Surrogate-model predictions for materials that may not exist (not first-principles results).

Calculations on ZnK4As2 [R-3m, #166] with ML-r2SCAN+rVV10 yield an effective hole mass of 3.9 m₀.
Calculations on Ca27SeO53 [I4mm, #107] with ML-r²SCAN yield an effective hole mass of 4.7 m₀.
Calculations on RaNp2N4 [Fd-3m] with ML-r²SCAN yield an effective hole mass of 3.4 m₀.
With ML-r2SCAN+rVV10, we obtain for ScLuRb2S4 [P-3m1, #164] an effective hole mass of 0.90 m₀.
With ML-r2SCAN+rVV10, we obtain for C18H17ClGa2S [P-1, #2] an effective hole mass of 9.0 m₀.
With ML-r²SCAN, we obtain for PdAl2LiK3O7 [C2/m, #12] an effective hole mass of 4.2 m₀.
Calculations on C10H11NbO3Te [P-1, #2] with ML-r2SCAN+rVV10 yield an effective hole mass of 5.3 m₀.
Calculations on Rb2SiP2 [Ibam, #72] with ML-r2SCAN+rVV10 yield an effective hole mass of 0.99 m₀.
With ML-r2SCAN+rVV10, we obtain for C20H12Cl2ZnO2 [P2/c, #13] an effective hole mass of 5.3 m₀.
Calculations on Ru2SeS3 [P2_1, #4] with ML-r²SCAN yield an effective hole mass of 2.20 m₀.
With ML-r2SCAN+rVV10, we obtain for CeH2Cl6 [C2/c] an effective hole mass of 5.5 m₀.
Calculations on MoNiO4 [I41/a] with ML-r2SCAN+rVV10, averaged at 300 K yield a mean hole effective mass m_h* of 3.4 m₀.
Calculations on NaScTe2 [P63/mmc] with ML-r2SCAN+rVV10, without spin-orbit coupling, averaged at 300 K, over all directions yield a mean hole effective mass m_h* of 0.47 m₀.
Calculations on Co(OH)F [P63mc] with ML-r2SCAN+U+rVV10 yield an effective hole mass of 8.3 m₀.
With ML-r2SCAN+rVV10, we obtain for LuLiCs2Cl6 [Cmcm, #63] an effective hole mass of 2.71 m₀.
With ML-r²SCAN, we obtain for K3SiSe3 [Pmn21] an effective hole mass of 2.72 m₀.
Calculations on Na2PTe2 [P212121] with ML-r2SCAN+rVV10 yield an effective hole mass of 2.04 m₀.
Calculations on CoBO3 [P-1, #2] with ML-r2SCAN+U yield an effective hole mass of 4.3 m₀.
With ML-r2SCAN+rVV10, we obtain for SnPaCl6 [R-3, #148] an effective hole mass of 32.4 m₀.
With ML-r²SCAN, we obtain for NaPO2F2 [I4_1/a, #88] an effective hole mass of 17.5 m₀.
Calculations on ReIn2LiK11I12Cl6 [P1, #1] with ML-r2SCAN+rVV10 yield an effective hole mass of 9.0 m₀.
With ML-r2SCAN+rVV10, we obtain for C14H18MgO [C2/c, #15] an effective hole mass of 7.8 m₀.
With ML-r2SCAN+rVV10, we obtain for La2GeAt2 [P-3m1, #164] an effective hole mass of 1.29 m₀.
With ML-r2SCAN+U, we obtain for VGa4LiO8 [C2/m, #12] an effective hole mass of 15.0 m₀.
Calculations on LaMn(AlO3)2 [P-1] with ML-r2SCAN+U yield an effective hole mass of 7.4 m₀.
With ML-r2SCAN+rVV10, we obtain for RbFr2I3 [P-3m1, #164] an effective hole mass of 3.3 m₀.
With ML-r2SCAN+rVV10, we obtain for CdTlCsCl4 [P2_1/m, #11] an effective hole mass of 1.96 m₀.
Calculations on Bi2Fe9Ti3Cs12O30 [C2, #5] with ML-r2SCAN+U yield an effective hole mass of 15.7 m₀.
Calculations on WDyO4Br [P-1, #2] with ML-r²SCAN yield an effective hole mass of 1.11 m₀.
With ML-r²SCAN, we obtain for Cu2UK2S4 [C2/m, #12] an effective hole mass of 1.91 m₀.
With ML-r²SCAN, we obtain for MoSnNa2O6 [C222, #21] an effective hole mass of 5.7 m₀.
Calculations on RhCrZnO4 [Imma, #74] with ML-r2SCAN+U yield an effective hole mass of 3.16 m₀.